Formula	Space group	System	Functional	Remark	Result
SmZnAsO	P4/nmm, No. 129	-	ML-r2SCAN+rVV10	-	ΔE_f -2.05 eV per atom
CaYKTeSe2	Cmcm	Nb on Y's site	ML-HSE	further charges may be stable	(0/-1) level relative to the valence band maximum 1.75 eV
Hf₃MgB₁₄C(112̄0) slab	R3̄, No. 148	-	ML-RPBE	-	CO adsorption energy (RPBE) -1.63 eV
Mg₁₅PdS₁₆(211) slab	Im3̄m, No. 229	-	ML-r2SCAN+rVV10	-	VBM depth below vacuum 5.19 eV
NiTh₅N₄	Cmcm, No. 63	v(N)×, N-rich	ML-r²SCAN	-	E_f 3.85 eV
Li₃MgAl₂Zn₄Sn₂	F4̄3m, No. 216	-	ML-r²SCAN	-	ΔE_f -0.13 eV per atom
P63/mmc Be(0001) on F-43m SiC(110)	-	-	ML-r2SCAN+rVV10 with HSE06 band edges	this method failed a lab check	φ_Bn 0.36 eV
Ag₃Au₃Ta₂Se₈	R3m, No. 160	-	ML-r²SCAN	-	isotopically pure average lattice thermal conductivity at 300 K (r2SCAN, BTE) 0.68 W/m-K
a-Si₁₈.₄P₁₂.₈O₆₈.₈	-	-	ML-r2SCAN+rVV10	a learned potential made the glass	energy of formation -2.65 eV per atom
Rh(111) on ZrO2(111) (baddeleyite structure)	-	-	ML-r2SCAN+rVV10 with HSE06 band edges	-	φ_Bn 1.85 eV
Ag₃In₃SiTe₈	P4̄, No. 81	-	ML-r2SCAN+rVV10	-	ΔE_f -0.26 eV per atom
CsRu(CN)₃	R3m, No. 160	-	ML-r²SCAN	-	modulus of rigidity 24.6 GPa
Zn(0001) on In2O3(110) (bixbyite structure)	-	-	ML-r2SCAN+rVV10	this method failed a lab check	work of separation (WoS) 1.19 J/m²
C₁₂H₈BrFO	Cc, No. 9	-	ML-r2SCAN+rVV10	-	m_h* 8.0 m_0
Sr₅AgPd₂Zn₂(010) slab	Cmcm, No. 63	-	ML-RPBE	-	RPBE adsorption energy of N 0.01 eV
ZnGa₂SnP₄	I4̄2m, No. 121	-	ML-r²SCAN	-	predicted E_gap 1.52 eV
amorphous tin-germanium (26 at.% Sn and 74 at.% Ge)	-	-	ML-r2SCAN with HSE06's shift	a learned potential made the glass; this method failed a lab check	predicted Tauc-plot optical bandgap 0.27 eV
VCo₉Al₂	P4/mmm, No. 123	vanadium diffusing interstitially, path: the easiest	ML-r2SCAN on a learned potential's paths	-	migration barrier 0.87 eV
W₂O	P6₃/mmc, No. 194	-	ML-r²SCAN	-	modulus of rigidity 119 GPa
Tl₂Ag₂GeTe₄	Fmm2, No. 42	-	ML-r2SCAN+rVV10	-	ΔE_f -0.19 eV per atom
film of Mo (110) on PoO₂ (110)	-	-	ML-r2SCAN+rVV10 with HSE06 band edges	this method failed a lab check	φ_Bn -0.22 eV
Pt	Fm-3m	dilute Ag solute	ML-r²SCAN	-	heat of solution ΔH_sol from the pure element 0.06 eV
amorphous C63Al37 at 2.225 g/cm³	-	-	ML-r2SCAN+rVV10	a learned potential made the glass	tensile modulus 173 GPa
RhPt₃Ga₂	Amm2, No. 38	-	ML-r²SCAN	-	predicted E_gap 0.00 eV